Output of a DFT surrogate for possibly hypothetical materials

crystal & space group & method & vibrational free energy (100 K) [meV/atom] \\
\hline
Na2W2O7 & #74 & ML-r2SCAN meta-GGA & 64 \\
Mg5Te4S & I-4m2 & ML-r2SCAN meta-GGA & 26 \\
Ta2B & #62 & ML-r2SCAN meta-GGA & 49 \\
TiAl2ZnCu5Pd & #146 & ML-r2SCAN meta-GGA & 30 \\